To the reader: each result here is what a machine-learned model estimates the named functional would give, not a calculation or measurement. Some random noise has been added.

With surrogate DFT-HSE06, the complex binding energy for neutral pair from neutral constituents (positive if bound) for Si on O's site next to interstitial Ni in monoclinic HfO2 (P21/c) is 2.7 eV.
The surrogate DFT-r2SCAN value of the bulk-to-interface segregation energy for a single P atom replacing Si at the SiGe(110) face beneath a layer of La (remark: an idealized interface) is about -1.7 eV.
For a substitutional Te atom at the plane of contact between PtZn and Si(001) (remark: an idealized interface), the surrogate DFT-r2SCAN interfacial dopant segregation energy is -1.34 eV.
The surrogate r2SCAN+rVV10 number for the relaxed adhesion energy (work per area to split the interface, minimized over which surface keeps the impurity) of the Ag(111)/Mo-terminated Mo₃Si(001) stack with Zr impurities at 2.8e14 cm⁻² between the layers (remark: this method has passed no lab check, and failed one on pairs that react) is about 2.5 J m⁻².
For reference, the surrogate DFT-HSE06 binding energy for neutral pair from neutral constituents (energy released on pairing) for a H–Hf defect pair (H_{i}–Hf_{i}) in Si (silicon) is 1.4 eV.
Turning to Mg on Si's site next to Y on Si's site in zinc-blende SiGe (F-43m, an ordered alloy), the surrogate DFT-HSE06 pair binding energy for neutral defects (positive = bound) amounts to about 0.5 eV.
As for Br on Te's site next to Ti on Zn's site in ZnTe (F-43m), the binding energy (positive if they attract) (between neutral defects) with surrogate DFT-HSE06 comes out at 0.7 eV.
